Within ML-r²SCAN, orthorhombic Hf₄Al (space group Imma) is found to have a bare plasma frequency ωpl of 2.66 eV.
A neutral missing nickel atom in orthorhombic Mn₂Co₂NiGeSb (space group Pmn2₁) (Ni-rich regime) was studied in ML-r²SCAN, where its formation enthalpy equals 0.71 eV.